Surrogate-model predictions

Crystal, Symmetry, System, Theory, Result
2H-WSe₂, -, Mg–Mg defect pair (MgW–MgW), ML-estimated HSE06, "association energy ((Mg_W–Mg_W)× formed from Mg_W× + Mg_W×, positive = bound) 1.59 eV"
zincblende Si₀.₅Ge₀.₅, F4̄3m, "Mg–F defect pair (Mg_Si–Fᵢ), compositionally ordered alloy", ML-predicted HSE06, "association energy ((Mg_Si–Fᵢ)• formed from Mg_Si× + Fᵢ•, positive = bound) 0.96 eV"
m-ZrO₂, -, Ba–Y defect pair (BaZr–YZr), ML-predicted HSE06, "association energy ((Ba_Zr–Y_Zr)•• formed from Ba_Zr•• + Y_Zr×, positive = bound) 0.42 eV"
wurtzite GaN, -, S–vacancy defect pair (SN–VN), ML-predicted HSE06, "association energy (EF at the VBM, positive = bound) -1.1 eV"
rhombohedral LaAlO3, R-3c, Sn on La's site next to a vacancy of O, ML-estimated HSE06, "association energy (EF at midgap, positive = bound) 0.22 eV"
corundum (Al₂O₃), -, C–Fe defect pair (CAl–FeAl), ML-predicted HSE06, "association energy (neutral pair from neutral constituents, positive = bound) 1.79 eV"
rutile TiO2, P42/mnm, Hf on Ti's site next to Hf on Ti's site, ML-HSE06, "association energy ((Hf_Ti–Hf_Ti)× formed from Hf_Ti× + Hf_Ti×, positive = bound) -0.07 eV"
c-In₂O₃, -, Nb–Te defect pair (NbIn–TeO), estimated HSE06, "association energy (Fermi level at the host's own trapped hole's level, positive = bound) -2.52 eV"
cuprite (Cu₂O), -, F–Zr defect pair (FO–ZrCu), estimated HSE06, "association energy ((F_O–Zr_Cu)× formed from F_O′ + Zr_Cu•, positive = bound) 1.03 eV"
ordered Hf₀.₅Zr₀.₅O₂, Pc, "P–Re defect pair (PZr–ReHf), compositionally ordered alloy", ML-predicted HSE06, "association energy ((P_Zr–Re_Hf)••• formed from P_Zr• + Re_Hf••, positive = bound) 0.36 eV"
InGaZnO₄, P2/m, "Ga–Sb defect pair (GaZn–SbIn), compositionally ordered alloy", ML-estimated HSE06, "association energy (EF at midgap, positive = bound) -0.64 eV"
diamond cubic Si, Fd3̄m, Cd–Pd defect pair (CdSi–PdSi), ML-HSE06, "association energy ((Cd_Si–Pd_Si)• formed from Cd_Si× + Pd_Si•, positive = bound) 1.53 eV"
alpha-quartz GeO2, P3121, N on O's site next to S on O's site, estimated HSE06, "association energy ((N_O–S_O)× formed from N_O× + S_O×, positive = bound) 0.39 eV"
zinc telluride (ZnTe), -, complex formed by B at the Zn position and an O interstitial, surrogate HSE06, "association energy ((B_Zn–Oᵢ)• formed from B_Zn• + Oᵢ×, positive = bound) 0.43 eV"
4H-SiC, P6₃mc, Mg–S defect pair (MgSi–SSi), surrogate HSE06, "association energy (neutral pair from neutral constituents, positive = bound) 4.58 eV"
monoclinic HfO₂, -, Cd–Nb defect pair (CdHf–NbHf), ML-HSE06, "association energy ((Cd_Hf–Nb_Hf)′ formed from Cd_Hf′′ + Nb_Hf•, positive = bound) 0.69 eV"
beta-Ga₂O₃, -, Mo–S defect pair (MoGa–SO), ML-HSE06, "association energy (Fermi level at the host's own trapped hole's level, positive = bound) -3.09 eV"
cubic Y₂O₃, -, Te–Cu defect pair (Te_O–Cuᵢ), ML-predicted HSE06, "association energy (EF at midgap, positive = bound) 0.6 eV"
ZB GaAs, -, F–Fe defect pair (FAs–FeGa), ML-HSE06, "association energy ((F_As–Fe_Ga)• formed from F_As•• + Fe_Ga′, positive = bound) 1.27 eV"
2H-WS2, P63/mmc, Ga on S's site next to interstitial F, ML-HSE06, "association energy (EF at the VBM, positive = bound) 0.99 eV"
C, Fd3̄m, O–C defect pair (O_C–Cᵢ), ML-HSE06, "association energy ((O_C–Cᵢ)′′ formed from O_C′ + Cᵢ′, positive = bound) 4.83 eV"
wurtzite ZnO, -, In–Cr defect pair (In_Zn–Crᵢ), ML-predicted HSE06, "association energy (EF at the VBM, positive = bound) -1.59 eV"
zircon (ZrSiO₄), -, F–Fe defect pair (FO–FeSi), ML-estimated HSE06, "association energy (neutral pair from neutral constituents, positive = bound) 5.08 eV"
β-Si₃N₄, P6₃/m, Si–Sr defect pair (SiN–SrSi), estimated HSE06, "association energy ((Si_N–Sr_Si)× formed from Si_N• + Sr_Si′, positive = bound) 2.92 eV"